compound; space group; functional; result
AcTmMoWO7; C222; ML-r2SCAN+U; hole mass 3.8 m_e
C11H10TlN3O3; P2/c, no. 13; ML-r2SCAN+rVV10; hole mass 6.0 m_e
cadmium hydroxyfluoride; P-3m1, no. 164; ML-r2SCAN+rVV10, averaged at 300 K; mean hole mass 2.82 mₑ
CsAc3SiSe7; P6_3, no. 173; ML-r2SCAN+rVV10, without spin-orbit coupling, averaged at 300 K, over all directions; mean hole mass 1.63 mₑ
Sr2CaH6; P21/c; ML-r2SCAN; hole mass 1.84 m_e
La2O3; C2/m; ML-r2SCAN; hole mass 3.3 m_e
AuFrPo; Pmma, no. 51; ML-r2SCAN+rVV10; hole mass 0.53 m_e
Ba2LaInSe5 (barium lanthanum indium selenide); Cmc2_1, no. 36; ML-r2SCAN+rVV10; hole mass 1.19 m_e